Approximate values from a learned model for real and hypothetical materials

[ML-r2SCAN] La2BeAl3Ge3Pt (Cm, monoclinic): bandwidth of hyperbolic dispersion = 0.000 eV
[ML-r2SCAN+U] RbFe6NiO3F12 (Cmmm, orthorhombic): density-of-states mass md* for holes = 15.4 m_0
[ML-r2SCAN] MgIr2Si (Cmcm): Q_LSP (−ε′/ε″) at 633 nm = 0.11
[ML-r2SCAN+rVV10] Se7SBr16O16 (P-3, trigonal): vibrational Helmholtz free energy at 298 K = -9 meV atom⁻¹
[ML-HSE06 + spin-orbit coupling] SiGe (Ge fraction 0.15625)/SiGe (Ge fraction 0.3125) on Si0.28125Ge0.71875(110): estimated energy gap of Si0.84375Ge0.15625 = 0.89 eV
[ML-r2SCAN] LiAuC2 (P-6m2): basal-plane hole effective mass = 1.27 m_0
[ML-r2SCAN+rVV10] NaPdIn2Te4 (Fmm2): ε″ (interband, 3 eV) = 8.1
[ML-r2SCAN+U] K2SeO3 (P-3, trigonal), T = 300 K: phonon frequency below which 90% of the heat is carried = 141 cm⁻¹
[ML-r2SCAN+U] Tl2V6O13 (Imm2, orthorhombic): ε″ (interband, 5 eV) = 6.02
[ML-r2SCAN] Sc4Ni12P (Im-3m): ε″ (interband, 1 eV) = 40.1
[ML-r2SCAN] Y2Sc3Cu2 (C2/m, monoclinic): r.m.s. Fermi speed = 2.02 ×10⁵ m/s
[ML-r2SCAN+rVV10] HoInNi6Se10 (I4/mmm, tetragonal): ε″ (interband, 0.75 eV) = 25.0
[ML-r2SCAN+rVV10] C14H18SnO6 (P2_1/c, monoclinic): pressure coefficient of the band gap dE_g/dP = -96 meV/GPa
[ML-r2SCAN+U] Ba2CrO4Cl (Pbcm, orthorhombic): first-moment Debye temperature = 561 K
[ML-r2SCAN shifted to the HSE06 gap] GaHfNbO6 (P4_2nm, tetragonal): refractive index for 589 nm light polarised parallel to the c-axis = 2.28
[ML-r2SCAN0] Sr(IO3)2·H2O (P2_1/c, monoclinic): density = 4.42 g/cm3